Surrogate-model predictions

According to ML-estimated HSE06, the complex formed by C on the Si site and Sc on the Si site in α-quartz silica (space group #154) has a binding energy (positive if they attract) (between neutral defects) of 1.47 eV. At the surrogate HSE06 level, the complex formed by As on the Ga site and interstitial Ga in gallium nitride shows a binding energy (positive if they attract) (As_Ga(+2) + Ga_i(+1) → As_Ga–Ga_i(+3)) of 0.19 eV. At the ML-predicted HSE06 level, the complex formed by Si on the B site and the Be interstitial in h-boron nitride (space group #194) shows a binding energy (positive if they attract) (Si_B(+1) + Be_i(+2) → Si_B–Be_i(+3)) of -1.47 eV. According to ML-HSE06, the complex formed by N on the O site and P on the O site in monoclinic hafnium oxide (space group #14) has a binding energy (positive if they attract) (N_O(-1) + P_O(+1) → N_O–P_O(0)) of 1.36 eV. According to surrogate HSE06, the complex formed by Be on the Mg site and an O-on-Mg antisite in magnesium oxide has a binding energy (positive if they attract) (between neutral defects) of 1.05 eV. At the surrogate HSE06 level, the complex formed by Sn on the Zn site and Ti on the Zn site in IGZO (space group #10) (atomically ordered alloy) shows a binding energy (positive if they attract) (Sn_Zn(+2) + Ti_Zn(+2) → Sn_Zn–Ti_Zn(+4)) of -1.1 eV. At the estimated HSE06 level, the complex formed by Mg on the Hf site and Ti on the Si site in hafnium silicate (space group #141) shows a binding energy (positive if they attract) (Mg_Hf(-2) + Ti_Si(-1) → Mg_Hf–Ti_Si(-3)) of -0.57 eV. According to ML-HSE06, B on Ca's site next to C on F's site in CaF2 (space group Fm-3m) has a binding energy (positive if they attract) (B_Ca(+1) + C_F(0) → B_Ca–C_F(+1)) of 2.73 eV. At the estimated HSE06 level, the complex formed by F on the O site and Nb on the Al site in theta-alumina shows a binding energy (positive if they attract) (F_O(+1) + Nb_Al(0) → F_O–Nb_Al(+1)) of 0.33 eV. At the surrogate HSE06 level, the complex formed by Be on the Zr site and a Zr vacancy defect in monoclinic zirconia (space group #14) shows a binding energy (positive if they attract) (Be_Zr(-2) + v_Zr(-4) → Be_Zr–v_Zr(-6)) of -0.7 eV. At the ML-predicted HSE06 level, the complex formed by P on the Cd site and the Li interstitial in cadmium telluride shows a binding energy (positive if they attract) (P_Cd(-1) + Li_i(+1) → P_Cd–Li_i(0)) of 0.65 eV. At the ML-HSE06 level, Zr on B's site next to interstitial Co in cubic BAs (space group F-43m) shows a binding energy (positive if they attract) (Zr_B(+1) + Co_i(0) + e⁻ → Zr_B–Co_i(0)) of 0.41 eV. At the estimated HSE06 level, As on N's site next to As on N's site in wurtzite AlN (space group P63mc) shows a binding energy (positive if they attract) (As_N(+1) + As_N(+2) → As_N–As_N(+3)) of 0.98 eV. According to estimated HSE06, In on Ga's site next to interstitial C in β-Ga2O3 (space group C2/m) has a binding energy (positive if they attract) (In_Ga(0) + C_i(0) → In_Ga–C_i(0)) of 0.12 eV. At the estimated HSE06 level, C on Hf's site next to Ge on Hf's site in HfZrO4 (space group Pc) (an ordered alloy) shows a binding energy (positive if they attract) (Fermi level at the host's own trapped hole's level) of 0.58 eV. At the ML-estimated HSE06 level, a vacancy of C next to interstitial N in C (space group Fd-3m) shows a binding energy (positive if they attract) (between neutral defects) of 6.55 eV. At the estimated HSE06 level, Ag on Si's site next to P on Ge's site in zinc-blende SiGe (space group F-43m) (an ordered alloy) shows a binding energy (positive if they attract) (Ag_Si(-1) + P_Ge(+1) → Ag_Si–P_Ge(0)) of 1.07 eV. At the ML-predicted HSE06 level, Cl on As's site next to P on Ga's site in zinc-blende GaAs (space group F-43m) shows a binding energy (positive if they attract) (between neutral defects) of 1.35 eV. At the ML-predicted HSE06 level, the complex formed by Ca on the La site and the Fe interstitial in hexagonal lanthanum oxide (space group #164) shows a binding energy (positive if they attract) (Ca_La(-1) + Fe_i(+1) → Ca_La–Fe_i(0)) of 0.44 eV. At the surrogate HSE06 level, the complex formed by a P substitutional and the Co interstitial in silicon shows a binding energy (positive if they attract) (P_Si(+1) + Co_i(0) + e⁻ → P_Si–Co_i(0)) of 0.24 eV. At the ML-HSE06 level, F on O's site next to Ga on O's site in α-quartz GeO2 (space group P3121) shows a binding energy (positive if they attract) (F_O(-1) + Ga_O(-1) → F_O–Ga_O(-2)) of 0.61 eV. According to ML-estimated HSE06, the complex formed by F on the Si site and the Fe interstitial in 4H-silicon carbide has a binding energy (positive if they attract) (Fermi level at the conduction band's bottom) of 3.09 eV. According to surrogate HSE06, the complex formed by a monovacancy and the vanadium interstitial in germanium has a binding energy (positive if they attract) (v_Ge(-1) + vanadium_i(+2) → v_Ge–vanadium_i(+1)) of 2.23 eV. At the ML-estimated HSE06 level, the complex formed by Fe on the Y site and N on the O site in cubic yttrium oxide shows a binding energy (positive if they attract) (Fe_Y(0) + N_O(0) → Fe_Y–N_O(0)) of 0.93 eV.